Estimated by a model fitted to DFT

crystal; space group; case; theory; remark; result
zinc-blende BN; -; migration of the ruthenium interstitial, +1 charge state; surrogate HSE06; -; migration barrier 2.08 eV
β-Ga₂O₃; #12; complex formed by an oxygen self-interstitial and an antimony atom occupying a gallium lattice site; surrogate HSE06; -; E_bind ((Sb_Ga-Oᵢ)•• from Sb_Ga•• + Oᵢ×, isolated defects minus complex) -0.06 eV
C; #227; complex formed by a substitutional fluorine impurity and a substitutional boron impurity; ML-predicted HSE06; shallow levels aren't counted; charge-state transition level (1-/2-) under the CBM 0.49 eV
4H-SiC; -; migration of the Re_C–Vac_C pair, +1 charge state; ML-estimated r²SCAN; -; migration barrier 5.18 eV
GaN; -; complex formed by interstitial carbon and a titanium atom occupying a gallium lattice site; ML-HSE06; shallow levels aren't counted; charge-state transition level (1+/0) under the CBM 0.96 eV
sapphire (Al₂O₃); -; complex formed by interstitial chlorine and a carbon atom occupying an oxygen lattice site; estimated HSE06; -; E_bind ((C_O-Clᵢ)× from C_O× + Clᵢ×, isolated defects minus complex) 2.41 eV
zinc-blende GaAs; F-43m; Sr on Ga's site next to Y on Ga's site; estimated HSE06; -; E_bind ((Sr_Ga-Y_Ga)× from Sr_Ga× + Y_Ga×, isolated defects minus complex) 0.03 eV
TiN; Fm-3m; Al migration by the vacancy mechanism, rock-salt, on N's site, paired with a vacancy of N; ML-estimated r²SCAN; -; migration barrier 4.01 eV
Ge; -; complex formed by interstitial nickel and a substitutional carbon impurity; ML-estimated HSE06; -; E_bind ((C_Ge-Niᵢ)× from C_Ge× + Niᵢ×, isolated defects minus complex) 0.21 eV
bixbyite In2O3; Ia-3; Hf on In's site next to a vacancy of O; ML-estimated HSE06; -; E_bind (Fermi level at the host's own trapped hole's level, isolated defects minus complex) -0.94 eV
monoclinic HfO₂; -; complex formed by an indium atom occupying a hafnium lattice site and an arsenic atom occupying an oxygen lattice site; ML-predicted HSE06; -; E_bind (neutral defects, isolated defects minus complex) 2.58 eV
CdTe; -; migration of the germanium interstitial, +4 charge state; ML-predicted r²SCAN; -; migration barrier 1.27 eV
ZrSiO4; I41/amd; La on Si's site next to interstitial Be; ML-HSE06; shallow levels aren't counted; charge-state transition level (1+/1-) referenced to the VBM 5.36 eV
tetragonal SnO; -; migration of the titanium interstitial, +2 charge state; ML-predicted r²SCAN; -; migration barrier 0.9 eV
Si; -; complex formed by interstitial vanadium and a substitutional calcium impurity; estimated HSE06; shallow levels aren't counted; charge-state transition level (0/1-) referenced to the VBM 1.11 eV
monoclinic ZrO₂; -; complex formed by interstitial vanadium and a scandium atom occupying a zirconium lattice site; estimated HSE06; shallow levels aren't counted; charge-state transition level (1+/0) referenced to the VBM 3.46 eV
Cu2O; Pn-3m; La on Cu's site next to Sr on Cu's site; ML-estimated HSE06; shallow levels aren't counted; charge-state transition level (2+/1+) referenced to the VBM 0.96 eV
ZnO; -; complex formed by a germanium atom occupying a zinc lattice site and an aluminum atom occupying a zinc lattice site; ML-estimated HSE06; shallow levels aren't counted; charge-state transition level (3+/2+) referenced to the VBM 1.93 eV
MgO; -; migration of the copper interstitial, neutral; surrogate HSE06; -; migration barrier 0.29 eV
hexagonal La2O3; P-3m1; Ca on La's site next to interstitial O; ML-predicted HSE06; -; E_bind ((Ca_La-Oᵢ)• from Ca_La′ + Oᵢ••, isolated defects minus complex) 0.69 eV
zinc-blende GaP; F-43m; B on Ga's site next to interstitial K; ML-HSE06; -; E_bind (neutral defects, isolated defects minus complex) 0.03 eV
zinc-blende SiGe; -; complex formed by a nickel atom occupying a silicon lattice site and a carbon atom occupying a silicon lattice site, an ordered alloy; estimated HSE06; shallow levels aren't counted; charge-state transition level (1+/0) referenced to the VBM 0.04 eV
2H-WS2; P63/mmc; Al on W's site next to Fe on W's site; ML-predicted HSE06; shallow levels aren't counted; charge-state transition level (1-/2-) referenced to the VBM 0.55 eV
2H-WSe₂; -; complex formed by a tin atom occupying a tungsten lattice site and a silicon atom occupying a tungsten lattice site; ML-estimated HSE06; -; E_bind ((Si_W-Sn_W)′′′ from Si_W′ + Sn_W′′, isolated defects minus complex) -0.53 eV